Estimates, from a fitted model

Each compound, then its ML-estimated energy gap [eV]
Te0.7S0.3O3 = 3.2
AgSbSe2O8 = 3.0
Ba2Mg3In7SbS17 = 2.4
ZnSrSe2 = 2.6
CaLiSb = 1.4
SnSrSe2 = 1.2
Y2Nd3Na3P6S24 = 2.9
Eu3Ag2Zr0.4Ge1.6Te8 = 1.0
BaEr4Ge5O17 = 5.1
KAsP2S6 = 2.8
LuP0.98Te0.02S4 = 3.0
Sr3Sb2ZnO9 = 4.2
Tb0.96Y0.04CrO3 = 3.2
ScNaPb4O8 = 2.2
Ga0.878In0.122As0.1Sb0.9 = 0.59
Cs2ZnGe1.2Sn1.8Se8 = 2.1